Machine-learning estimates, not calculations

At the estimated HSE06 level, the first-neighbour pair formed by a single Sc atom replacing Ga and the W-on-Ga substitution in zinc-blende GaAs [F-43m] shows a charge-conserving binding energy for Sc_Ga(0) + W_Ga(+2) → Sc_Ga–W_Ga(+2) of 0.03 eV. At the ML-estimated HSE06 level, the nearest-neighbour pair of Ni at an interstitial site and substitutional B on the Al site in theta-Al2O3 [C2/m] (remark: shallow levels aren't counted) shows a +1/0 level relative to the VBM of 3.72 eV. At the ML-predicted HSE06 level, the V_Zr-V_Zr complex in monoclinic ZrO2 (remark: shallow levels aren't counted) shows a thermodynamic -6/-8 level above the valence band of 2.73 eV. According to surrogate HSE06, interstitial F paired with Cl substituting for C at nearest-neighbour distance in 3C-SiC (remark: shallow levels aren't counted) has a +1/0 charge-state transition energy above the VBM of 2.08 eV. According to ML-HSE06, the N_i defect and the Cr_i defect side by side in monoclinic HfO2 has a binding energy (attraction positive) for Cr_i(0) + N_i(-3) → Cr_i–N_i(-3) of 0.66 eV. According to estimated HSE06, the Ca_Zr-Ga_Hf complex in Hf0.5Zr0.5O2 in hafnia's polar orthorhombic form, with Hf and Zr in alternate (001) planes (remark: shallow levels aren't counted) has a 0/-1 level relative to the VBM of 0.97 eV. At the estimated HSE06 level, the Mn_Al-H_i complex in wurtzite AlN [P63mc] shows a binding energy with pair and constituents neutral of 3.09 eV. According to ML-HSE06, C on La's site next to a vacancy of O in hexagonal La2O3 [P-3m1] has a binding energy (Fermi level at mid-gap) of 0.64 eV. At the ML-predicted hybrid DFT (HSE06) level, the complex formed by a single vacancy and an interstitial vanadium atom in Si shows an E_bind for Vac_Si^× + vanadium_i^• ⇌ (Vac_Si-vanadium_i)^• (positive means attraction) of 2.42 eV. According to estimated HSE06, O on Si's site next to Zn on Si's site in α-quartz SiO2 [P3221] has a binding energy (Fermi level at the conduction band's bottom) of -1.61 eV. At the ML-estimated r2SCAN level, P on N moving with a neighbouring V_N in charge state +3 in GaN (wurtzite) shows an activation energy for migration of 3.23 eV. At the surrogate HSE06 level, the Si-on-Ga substitution and Cu at an interstitial site on neighbouring sites in β-Ga2O3 [C2/m] shows a binding energy (positive if they attract) (Si_Ga(+1) + Cu_i(+1) → Si_Ga–Cu_i(+2)) of -0.27 eV.